compound  symmetry  theory  high-frequency relative permittivity
monoclinic Mg2In2O7  P2_1  ML-HSE06, on the structure from r²SCAN  3.5